Approximate values: calculated results with some random noise added.

Using approximate HSE06, we find that the pairing energy for (Sr_Hf-Ta_Hf)′′′′′′ formed from Sr_Hf′′ + Ta_Hf′′′′ (positive means attraction) for Sr at the Hf position adjacent to Ta at the Hf position in hafnium oxide (HfO₂) (#29) (remark: some electrons of Sr_Hf–Ta_Hf(-6) may be the host's own; Sr_Hf–Ta_Hf(-6) may not be converged; some electrons of Ta_Hf(-4) may be the host's own) is -0.8 eV.
Within the approximate PBE0 approximation, the pairing energy for (Be_Ga-N_O)••• formed from Be_Ga× + N_O••• (positive means attraction) for Be at the Ga position adjacent to N at the O position in beta-gallium oxide (remark: the host may rearrange around Be_Ga–N_O(+3)) takes the value about 1.99 eV.
Estimated pairing energy for (P_Si-Hᵢ)′′′′ formed from P_Si′′′ + Hᵢ′ (positive means attraction) for P at the Si position adjacent to a H interstitial defect in hafnon (hafnium silicate) (remark: some electrons of P_Si–H_i(-4) may be the host's own; some electrons of P_Si(-3) may be the host's own) (approximate PBE0): about -0.19 eV.
Turning to Zn on Ga's site next to interstitial Li in β-Ga2O3 (C2/m), the approximate HSE06 pairing energy for EF at the CBM (positive means attraction) amounts to about 0.98 eV.
